Machine-learning estimates for possibly hypothetical materials (not first-principles results).

According to ML-HSE06, Rb8Au2O3 (C2/m, monoclinic) has a predicted band gap Eg of 1.52 eV. At the ML-HSE06 level, La5CuS8 (I-4, tetragonal) shows a predicted band gap Eg of 2.16 eV. At the ML-HSE06 level, TiCu2S4 (C2/m) shows a predicted band gap Eg of 0.00 eV. According to ML-HSE06, GdZnAsS (P3m1, trigonal) has a predicted band gap Eg of 1.56 eV. At the ML-HSE06 level, Ti3Pd4As4 (I-42m, tetragonal) shows a predicted band gap Eg of 1.10 eV. According to ML-HSE06, Mn13Fe2Si4Mo13O44 (C222, orthorhombic) has a predicted band gap Eg of 2.38 eV. According to ML-HSE06, B2Ga4Al2SbAs7 (P-1, triclinic) has a predicted band gap Eg of 1.33 eV. According to ML-HSE06, Ac2Ge3Se9 (C2/m, monoclinic) has a predicted band gap Eg of 1.92 eV. According to ML-HSE06, Sr24Ge7SiO40 (R-3m, rhombohedral) has a predicted band gap Eg of 4.39 eV. According to ML-HSE06, H7C6N2O2 (P2/m, monoclinic) has a predicted band gap Eg of 3.43 eV. At the ML-HSE06 level, Sc2InN (P63/mmc) shows a predicted band gap Eg of 0.00 eV. At the ML-HSE06 level, LiCaAc2Y2Ti2O12 (Fm-3m, cubic) shows a predicted band gap Eg of 0.00 eV. At the ML-HSE06 level, VCuP (P-62m, hexagonal) shows a predicted band gap Eg of 0.00 eV. At the ML-HSE06 level, Gd2OTe2 (P4/nmm) shows a predicted band gap Eg of 1.03 eV. At the ML-HSE06 level, ZnSc(PO4)(SO4) (I-4m2, tetragonal) shows a predicted band gap Eg of 6.26 eV. According to ML-HSE06, Cs2LiIrBr6 (P-3m1) has a predicted band gap Eg of 3.12 eV. At the ML-HSE06 level, SrRhMgPN4 (I-4, tetragonal) shows a predicted band gap Eg of 1.62 eV. According to ML-HSE06, K6BaSn5P8 (P4/mbm, tetragonal) has a predicted band gap Eg of 1.81 eV. At the ML-HSE06 level, KTl8SbTe6 (I4/m, tetragonal) shows a predicted band gap Eg of 0.55 eV. According to ML-HSE06, PbBi2Al3TaO11 (P63mc) has a predicted band gap Eg of 4.18 eV. At the ML-HSE06 level, Au5Bi2Te2 (C2/m, monoclinic) shows a predicted band gap Eg of 0.00 eV. According to ML-HSE06, Co3RhTe8 (C2/m, monoclinic) has a predicted band gap Eg of 0.00 eV. According to ML-HSE06, ZrOAt4 (I4/m, tetragonal) has a predicted band gap Eg of 1.42 eV. At the ML-HSE06 level, HfTaAu (P4/nmm, tetragonal) shows a predicted band gap Eg of 0.00 eV. According to ML-HSE06, C18H30N4S2 (P-1) has a predicted band gap Eg of 4.06 eV. According to ML-HSE06, CsRbPd3Se4 (R-3, rhombohedral) has a predicted band gap Eg of 1.65 eV. According to ML-HSE06, YAl6Ge18O2N30 (P1, triclinic) has a predicted band gap Eg of 0.93 eV. According to ML-HSE06, Bi8As16O35 (P1, triclinic) has a predicted band gap Eg of 3.37 eV. At the ML-DD-r²SCANH with spin-orbit coupling level, strontium metaantimonate (P42/mnm, tetragonal) shows a predicted band gap Eg of 4.25 eV. At the ML-HSE06 level, KBiO(SO4) (P-1) shows a predicted band gap Eg of 5.12 eV. At the ML-DD-r²SCANH with spin-orbit coupling level, titanium ditelluride (P-6m2, hexagonal) shows a predicted band gap Eg of 0.26 eV. According to ML-HSE06, PdCr(AsO4)2 (P-3, trigonal) has a predicted band gap Eg of 2.17 eV.